Formula & Space group & Functional & Result \\
\hline
tetragonal LiGa₇Po₇F₁₀ & P4mm, tetragonal & ML-r2SCAN & r2SCAN-calculated ε_inf 6.78 \\
monoclinic calcium hypophosphite & C2/c, monoclinic & ML-HSE06 & electronic dielectric constant 2.43 \\
tetragonal Sr₆SiGe₃O₁₄ & I4̄2m, tetragonal & ML-r2SCAN & r2SCAN-calculated ε_inf 3.18 \\
monoclinic Cu₂HgSiSe₂S₂ & C2, monoclinic & ML-r2SCAN & electronic dielectric constant 9.6 \\
orthorhombic dicalcium aluminate & Fmmm, orthorhombic & ML-HSE06 & electronic dielectric constant 3.09 \\
trigonal AlSi₄P & P3m1, trigonal & ML-r2SCAN & r2SCAN-calculated ε_inf 10.4 \\
monoclinic Na₂WH₂F₈ & C2/m, monoclinic & ML-HSE06 & electronic dielectric constant 2.03 \\
monoclinic BiCa₂O₂(PO₄) & C2, monoclinic & ML-HSE06 & electronic dielectric constant 3.21 \\
Sr4Mg12Sb2O21 & C2/m & ML-r2SCAN & electronic dielectric constant 3.20 \\
hexagonal praseodymium indate & P6₃cm, hexagonal & ML-HSE06 & electronic dielectric constant 3.95 \\
trigonal TiSnB₂O₃N₂ & P312, trigonal & ML-r2SCAN & electronic dielectric constant 5.08 \\
trigonal selenium monosulfide & P3₂21, trigonal & ML-r2SCAN & r2SCAN-calculated ε_inf 6.61 \\
NaCaLaF6 & C2/m & ML-r2SCAN & r2SCAN-calculated ε_inf 2.26 \\
cubic Ra₃MoO₆ (radium molybdenum oxide) & Fm3̄m, cubic & ML-r2SCAN & r2SCAN-calculated ε_inf 4.60 \\
Na2GeN2 & P21/c & ML-r²SCANh & electronic dielectric constant 3.90 \\
Ba2LaV3O11 & P21/c & ML-HSE06 & electronic dielectric constant 3.52 \\